Machine-learning estimates for known or invented materials (not simulated directly).

ML-r²SCAN gives the (110) surface of RuPt8 (I4/mmm) an E_surf of 1.91 J m⁻². ML-r²SCAN+U gives the (100) surface of K7NaNi8P8O32 (C2/c) an E_surf of 0.57 J m⁻². ML-r²SCAN gives the (010) Cs6Sn4Sb3P8Ir11 surface (#8) an E_surf of 0.43 J m⁻². ML-r²SCAN+rVV10 gives the (211) surface of Cs2HgSbI6 (Fm-3m) an E_surf of 0.16 J m⁻².